ML estimates (not simulated directly):

Formula	Space group	Case	Functional	γ_surf [J/m²]
NbGe	Pnma	(013) surface	ML-r²SCAN	1.13
Ga2ZnTe2Se2 (13-1)	C2, No. 5	-	ML-r2SCAN+rVV10	0.56
AlW6N9	P63/mcm	(0001) surface	ML-r²SCAN	1.89
Li2Ba2Se3O12 (110)	P213, No. 198	-	ML-r²SCAN	0.46
Cu5Pt4Si	Cmmm	(010) surface	ML-r²SCAN	1.69
AgBi2TaO4(GeO3)2	P-1	(110) surface	ML-r²SCAN	0.66
TiSc4HfSi4 (201)	P4/m, No. 83	-	ML-r²SCAN	1.71
Co3Cu6Ir2Pt12Au	I4/mmm	(001) surface	ML-r²SCAN	1.39
AgBa2C (01-12)	R-3m, No. 166	-	ML-r²SCAN	0.31
Mo3Rh4Ti (01-18)	R-3m, No. 166	-	ML-GGA-PBEsol	2.63
In3Ca2Ge (20-1)	Cm, No. 8	-	ML-r²SCAN	0.55
MnO3 (11-20)	R-3c, No. 167	-	ML-r²SCAN	0.47